Estimates for ideal, clean interfaces

crystal	theory	remark	ideal work of separation [J m-2]
tetragonal Pt3Ge (211)/CsCl-type NdHg (111) interface	estimated r2SCAN+rVV10	-	3.4
orthorhombic V3B4 (001)/trigonal BaMg2P2 (10-11) interface	estimated r2SCAN+rVV10	this method failed a lab check: work of separation	1.5
cubic ZrMo2 (111)/orthorhombic ScGe (010) interface	estimated r2SCAN+rVV10	-	3.5
tetragonal TiSb2 (112)/trigonal SnS2 (0001) interface	estimated r2SCAN+rVV10	this method failed a lab check: work of separation	0.6
tetragonal TaP (001)/rhombohedral TlBiTe2 (01-12) interface	estimated r2SCAN+rVV10	this method failed a lab check: work of separation	2.6
rhombohedral Ba2PCl (01-12)/cubic BaO (100) interface	estimated r2SCAN+rVV10	-	0.5
orthorhombic PtGe2 (010)/hexagonal La (0001) interface	estimated r2SCAN+rVV10	-	2.6
R-3m PdCoO2(0001) on Cmcm ScGe(010)	estimated r2SCAN+rVV10	-	4.6
Fm-3m ThP(100) on I-4 Cu2ZnSnSe4(100)	estimated r2SCAN+rVV10	this method failed a lab check: work of separation	1.4
bcc Mo (111)/NiAs-type RhTe (10-10) interface	estimated r2SCAN+rVV10	-	2.8
fcc Rh (100)/cubic YZn (111) interface	estimated r2SCAN+rVV10	-	4.4
tetragonal ZrSiS (001)/cubic LaRh2 (111) interface	estimated r2SCAN+rVV10	-	1.8
R-3 La4Ti3O12(0001) on F-43m InSb(111)A	estimated r2SCAN+rVV10	-	0.8
cubic TmAu (100)/ferroelectric orthorhombic HfO2 (110) interface	estimated r2SCAN+rVV10	this method failed a lab check: work of separation	2.2
cubic V3Sn (110)/perovskite Ti3AlC (100) interface	estimated r2SCAN+rVV10	-	4.4
rutile IrO2 (110)/kagome CoSn (0001) interface	estimated r2SCAN+rVV10	-	2.7